Ru(0001) on MgO(110) was studied in ML-r2SCAN+rVV10 (remark: this method failed a lab check), where its ideal work of separation (W_sep) equals 2.2 J/m².
La(001) on TiO2-terminated SrTiO3(001) was studied in ML-r2SCAN+rVV10 (remark: this method failed a lab check), where its ideal work of separation (W_sep) equals 2.7 J/m².
Within ML-r2SCAN+rVV10, Ir(001) on CaO(001) (remark: this method failed a lab check) is found to have an ideal work of separation (W_sep) of 1.3 J/m².
Within ML-r2SCAN+rVV10, Ru(0001) on Al-terminated Ti3AlC2(0001) (remark: this method failed a lab check) is found to have an ideal work of separation (W_sep) of 4.6 J/m².
Within ML-r2SCAN+rVV10, Mg(0001) on B-terminated ReB2(0001) (remark: this method failed a lab check) is found to have an ideal work of separation (W_sep) of 2.2 J/m².
Within ML-r2SCAN+rVV10, Ag(001) on NiSi(210) (remark: this method failed a lab check) is found to have an ideal work of separation (W_sep) of 2.2 J/m².
Within ML-r2SCAN+rVV10, CuAu(101) on MgTiO3(0001) (ilmenite structure) (remark: this method failed a lab check) is found to have an ideal work of separation (W_sep) of 0.8 J/m².
Bi(0001) on Ti-terminated Ti5Si3(10−11) was studied in ML-r2SCAN+rVV10 (remark: this method failed a lab check), where its ideal work of separation (W_sep) equals 1.8 J/m².